Machine-learning estimates, not calculations

ML-r²SCAN+rVV10 gives hexagonal BaNiO3(10-10) on top of trigonal AlPO4(0001) an ideal work of separation of 1.7 J m⁻².

ML-r²SCAN+rVV10 predicts that cubic ScPd3(100) on top of tetragonal Cr5B3(001) has an ideal work of separation of 4.66 J m⁻².